Approximate values: calculated results with some random noise added.

According to approximate r²SCAN, the Gibbs free energy of grain boundary segregation for W with Ga in solid solution (800 K) equals about -0.94 eV.
Our approximate r²SCAN estimate of the energy barrier for three-dimensional migration for Co_i diffusion in garnet Y3Al5O12 (+3 charge state, unpaired electrons: 4) is 0.99 eV.
If approximate r²SCAN is used for migration of the Sn_Al–V_Al pair in θ-Al2O3 (-2 charge state) (remark: The r2SCAN search in the smaller supercell gave a path whose top lies 0.3 eV above this path's highest saddle in that same cell), the resulting migration energy along [0 1 0] is 2.84 eV.
This section concerns In0.4375Al0.0625Ga0.5As0.5P0.5/In0.1875Al0.8125As0.25P0.625Sb0.125 on GaAs(110), whose CBO (In0.1875Al0.8125As0.25P0.625Sb0.125 relative to In0.4375Al0.0625Ga0.5As0.5P0.5) in approximate HSE06 with spin–orbit coupling is about 0.01 eV.
Within approximate r²SCAN, the lowest calculated energy vs. the NN pair (charge -1, separation 4.59 Å) for a defect pair of a N dopant on an O site and a Ti dopant on a Hf site in ferroelectric orthorhombic HfO2 comes to 0.2 eV.
